Estimated by a model fitted to DFT

ML-estimated DFT-HSE06 gives the Fe_i–H_i complex in 3C-silicon carbide a binding energy (positive if they attract) (Fe_i(+1) + H_i(-1) → Fe_i–H_i(0)) of 1.37 eV.

surrogate DFT-HSE06 gives the Al_Hf–N_i complex in monoclinic hafnia (P21/c) (remark: shallow levels aren't counted) a transition level above valence band (-2/-4) of 4 eV.

ML-predicted DFT-HSE06 predicts that the Mg_Cu–Ta_Cu complex in cuprite (copper(I) oxide) has a binding energy (positive if they attract) (Mg_Cu(0) + Ta_Cu(+1) → Mg_Cu–Ta_Cu(+1)) of 0.8 eV.

ML-estimated DFT-r2SCAN predicts that the Ba–vacancy pair moving on the Al sublattice in aluminum oxide (Al2O3) (R-3c) (corundum, -4 charge state) has a migration barrier of 2.75 eV.

ML-DFT-r2SCAN gives Be migration by the vacancy mechanism in CdTe (F-43m) (zinc-blende, on Cd's site, paired with a vacancy of Cd, charge -2) a migration barrier of 1.56 eV.

ML-estimated DFT-HSE06 gives the Sc_Zr–O_i complex in monoclinic zirconium dioxide (P21/c) (remark: shallow levels aren't counted) a transition level above valence band (-1/-3) of 2.68 eV.

ML-DFT-HSE06 predicts that F on O's site next to interstitial Fe in α-quartz SiO2 (P3221) (remark: shallow levels aren't counted) has a transition level above valence band (+2/+1) of 2.16 eV.

ML-estimated DFT-HSE06 predicts that the Si_La–Ti_La complex in A-type lanthana has a binding energy (positive if they attract) (between neutral defects) of 0.79 eV.

ML-estimated DFT-r2SCAN gives Ta_i diffusion in titania (TiO2) (P42/mnm) (rutile, +5 charge state) a migration barrier of 1.37 eV.

estimated DFT-HSE06 gives Sr on Hf's site next to W on Hf's site in HfZrO4 (Pc) (an ordered alloy) a binding energy (positive if they attract) (Sr_Hf(-2) + W_Hf(0) → Sr_Hf–W_Hf(-2)) of 0.12 eV.

ML-predicted DFT-HSE06 gives the Nb_Al–Mn_i complex in zinc-blende aluminum arsenide a binding energy (positive if they attract) (Nb_Al(-1) + Mn_i(0) → Nb_Al–Mn_i(-1)) of 0.83 eV.

ML-DFT-HSE06 gives the Ga_Al–H_i complex in 2H-aluminum nitride a binding energy (positive if they attract) (between neutral defects) of -0.02 eV.

ML-DFT-HSE06 gives the Al_C–Te_C complex in diamond (carbon) a binding energy (positive if they attract) (Fermi level at the conduction band's bottom) of 0.18 eV.

ML-estimated DFT-HSE06 gives the Te_O–Zn_In complex in bixbyite indium(III) oxide (Ia-3) a binding energy (positive if they attract) (Te_O(+4) + Zn_In(-1) → Te_O–Zn_In(+3)) of 3.02 eV.

ML-predicted DFT-HSE06 gives the B_Sn–Co_i complex in cassiterite (stannic oxide) a binding energy (positive if they attract) (Fermi level at the valence band's top) of 1.39 eV.

ML-estimated DFT-HSE06 gives the N_S–Zn_Mo complex in 2H-molybdenum disulphide (P63/mmc) a binding energy (positive if they attract) (Fermi level at the conduction band's bottom) of -1.04 eV.

surrogate DFT-HSE06 gives the Al_In–Hf_In complex in CuAu-type In0.5Ga0.5As (ordered alloy) a binding energy (positive if they attract) (between neutral defects) of -0.05 eV.

ML-DFT-r2SCAN predicts that Sn migration by the interstitial mechanism in ZnSe (F-43m) (zinc-blende, charge +2) has a migration barrier of 0.97 eV.

surrogate DFT-HSE06 predicts that the Pd_Si–O_i complex in diamond cubic silicon has a binding energy (positive if they attract) (Pd_Si(0) + O_i(0) → Pd_Si–O_i(0)) of 0.57 eV.

ML-predicted DFT-HSE06 gives Cl on S's site next to La on W's site in 2H-WS2 (P63/mmc) a binding energy (positive if they attract) (Fermi level at the valence band's top) of 0.84 eV.

ML-predicted DFT-HSE06 gives N on O's site next to interstitial Li in α-quartz GeO2 (P3121) (remark: shallow levels aren't counted) a transition level above valence band (+2/+1) of 0.44 eV.

estimated DFT-r2SCAN predicts that Co migration by the interstitial mechanism in MgO (Fm-3m) (rock-salt, charge +3) has a migration barrier of 1.26 eV.

ML-DFT-HSE06 gives the O_P–Li_i complex in zinc-blende indium(III) phosphide a binding energy (positive if they attract) (between neutral defects) of 0.58 eV.

surrogate DFT-HSE06 gives Be on Ga's site next to interstitial Ni in β-Ga2O3 (C2/m) a binding energy (positive if they attract) (Be_Ga(-1) + Ni_i(0) → Be_Ga–Ni_i(-1)) of 0.58 eV.

ML-estimated DFT-HSE06 predicts that the Ni_Ce–Fe_i complex in ceria (cerium dioxide) (remark: shallow levels aren't counted) has a transition level above valence band (+4/+3) of 0.71 eV.

ML-DFT-HSE06 gives the Zn_Si–V_Si complex in beta-silicon nitride (remark: shallow levels aren't counted) a transition level above valence band (-5/-6) of 4.15 eV.

ML-estimated DFT-r2SCAN predicts that the Ga–vacancy pair moving on the Ta sublattice in tantalum metal (Ta) (Im-3m) (bcc) has a migration barrier of 0.92 eV.

ML-predicted DFT-HSE06 gives the Se–vacancy pair moving on the O sublattice in yttria (Y2O3) (Ia-3) (bixbyite, +2 charge state) a migration barrier of 2.11 eV.

ML-DFT-r2SCAN gives the Sr–vacancy pair moving on the Zn sublattice in zinc(II) oxide (ZnO) (P63mc) (wurtzite, -2 charge state) a migration barrier of 1.48 eV.

ML-estimated DFT-HSE06 gives the La_Ga–Mn_Ga complex in wurtzite gallium(III) nitride (P63mc) a binding energy (positive if they attract) (La_Ga(0) + Mn_Ga(+1) → La_Ga–Mn_Ga(+1)) of 0.41 eV.

ML-estimated DFT-r2SCAN gives the P–vacancy pair moving on the C sublattice in titanium monocarbide (TiC) (Fm-3m) (rock-salt) a migration barrier of 4.38 eV.

ML-predicted DFT-r2SCAN predicts that the F–vacancy pair moving on the As sublattice in gallium(III) arsenide (GaAs) (F-43m) (zinc-blende, +1 charge state) has a migration barrier of 2.52 eV.